Machine-learning estimates, not calculations

With ML-predicted HSE06, we obtain for Ba in place of one Hf atom next to a Si atom occupying an O site in monoclinic HfO2 in P21/c a binding energy of the neutral pair of 5.2 eV.
With surrogate HSE06, we obtain for the B_Al-Ni_Al complex in wurtzite AlN a binding energy (attraction positive) for B_Al(0) + Ni_Al(-1) → B_Al–Ni_Al(-1) of 0.15 eV.
With ML-estimated HSE06, we obtain for Si at an Al site paired with interstitial Li in θ-Al2O3 a binding energy (positive if they attract) (Si_Al(+1) + Li_i(+1) → Si_Al–Li_i(+2)) of -0.48 eV.
Calculations on Ga on Zn's site next to Y on In's site in crystalline InGaZnO4, with Ga and Zn ordered in rows with estimated HSE06 yield a binding energy of the complex formed via Ga_Zn(+1) + Y_In(0) → Ga_Zn–Y_In(+1) of 0.04 eV.
With ML-estimated HSE06, we obtain for the nearest-neighbour configuration of one Cu atom in an interstitial position and one F atom in an interstitial position in α-quartz SiO2 a binding energy (positive if they attract) (Fermi level at mid-gap) of 1.45 eV.
Calculations on C on N's site next to W on Ga's site in wurtzite GaN with ML-estimated HSE06 yield a pair binding energy at total charge 0 of 1.04 eV.
Calculations on a Be interstitial beside a Li atom occupying a Ga site in zinc-blende GaAs in F-43m with ML-estimated HSE06 yield a binding energy for all-neutral constituents of 3.76 eV.
With ML-predicted HSE06, we obtain for substitutional B on the Ga sublattice paired with the Ga vacancy in β-Ga2O3 a pair binding energy (B_Ga(0) + v_Ga(-2) → B_Ga–v_Ga(-2)) of 0.48 eV.
Calculations on a complex of P in place of one Si atom and an Y atom occupying a Si site in β-Si3N4 in P63/m with estimated HSE06 yield a charge-conserving binding energy for P_Si(+1) + Y_Si(0) → P_Si–Y_Si(+1) of 0.58 eV.
With surrogate HSE06, we obtain for the Ag_Si-O_i complex in silicon a binding energy in the neutral charge state of 0.5 eV.
Calculations on the 1NN complex of Si occupying one C site with Sc at a site normally held by C in 4H-SiC with estimated HSE06 yield an energy gain upon Sc_C(+2) + Si_C(+1) → Sc_C–Si_C(+3) of 0.83 eV.
Calculations on a vacancy of Zr next to a vacancy of Zr in monoclinic ZrO2 with estimated HSE06 yield a binding energy associated with v_Zr(-4) + v_Zr(0) → v_Zr–v_Zr(-4) of 1.29 eV.
With estimated HSE06, we obtain for the first-neighbour pair formed by a single Nb atom replacing B and the K_i defect in cubic BN a binding energy at E_F = the conduction band's bottom of 2.75 eV.
Calculations on the nearest-neighbour configuration of P on the Ge sublattice and interstitial Li in diamond-cubic Ge in Fd-3m with ML-estimated HSE06 yield a pair binding energy (P_Ge(+1) + Li_i(+1) → P_Ge–Li_i(+2)) of -0.38 eV.
Calculations on the 1NN complex of a single O interstitial with an extra Cu atom between lattice sites in 2H-MoS2 with ML-predicted HSE06 yield a binding energy when E_F lies at the conduction band's bottom of 0.14 eV.